A fitted model's guesses for real and hypothetical materials (not calculations)

AlCr6BSe5S5 (C2/m) by ML-hybrid DFT (HSE06) → predicted VBM–CBM gap 0.07 eV
Cu6GaAl (Pmm2) by ML-DFT (r2SCAN) → predicted VBM–CBM gap 0.00 eV
R-3m B6P(0001) on Pmn21 Ag3PSe4(010) by ML-r2SCAN+rVV10 with HSE06 band edges → VBM of B6P relative to Ag3PSe4 -1.25 eV
I4/mmm In(110)/Pm-3m SrZrO3(110) by ML-r2SCAN+rVV10 (remark: this method failed a lab check) → ideal work of separation 0.76 J/m²